Properties predicted by machine learning for known or invented materials (not first-principles results)

| compound | space group | method | shear modulus [GPa] |
|---|---|---|---|
| ZrOs2SiC | Cmcm | ML-DFT (r2SCAN) | 97 |